Surrogate-model predictions

According to ML-estimated r²SCAN+rVV10, F-43m GaP(110) on F-43m ZnTe(110) has a work of separation of 0.2 J/m². At the ML-estimated r²SCAN+rVV10 level, I4/m Zr5Te4(110) on P4/nmm BaHCl(101) (remark: this method failed a lab check: work of separation) shows a work of separation of 0.6 J/m². According to ML-estimated r²SCAN+rVV10, NbRu(101) grown on MgBr$_{2}$(0001) (remark: this method failed a lab check: work of separation) has a work of separation of 0.3 J/m². According to ML-estimated r²SCAN+rVV10, MgPd(110) grown on cubic TaN(100) has a work of separation of 2 J/m². At the ML-estimated r²SCAN+rVV10 level, NbSb$_{2}$(001) grown on Sr$_{2}$SnS$_{4}$(100) (remark: this method failed a lab check: work of separation) shows a work of separation of 1.6 J/m². At the ML-estimated r²SCAN+rVV10 level, HfO$_{2}$(010) (Pbca) grown on HfS$_{3}$(001) shows a work of separation of 0.3 J/m². At the ML-estimated r²SCAN+rVV10 level, Fm-3m Co2FeAl(100) on I-42m Cu2CdSnTe4(001) (remark: this method failed a lab check: work of separation) shows a work of separation of 2.3 J/m². At the ML-estimated r²SCAN+rVV10 level, Mn$_{2}$Au(103) grown on NbAu$_{2}$(11$\bar{2}$0) shows a work of separation of 3.3 J/m². At the ML-estimated r²SCAN+rVV10 level, Pd(001) on OsB2(210) (ruthenium diboride structure) (remark: this method has passed no lab check, and failed one on pairs that react) shows a work of separation of 3.7 J/m². At the ML-estimated r²SCAN+rVV10 level, Ta$_{2}$C(01$\bar{1}$1) grown on Cr(110) shows a work of separation of 4 J/m². At the ML-estimated r²SCAN+rVV10 level, Pm-3m K3OI(110) on R-3c LaAlO3(10-14) shows a work of separation of 0.4 J/m². According to ML-estimated r²SCAN+rVV10, Ta$_{3}$B$_{2}$(100) grown on CaS(100) (remark: this method failed a lab check: work of separation) has a work of separation of 1.2 J/m².